At the ML-HSE06 hybrid DFT level, C12H16GaS8 (space group Cm) shows an estimated band gap of 2.5 eV.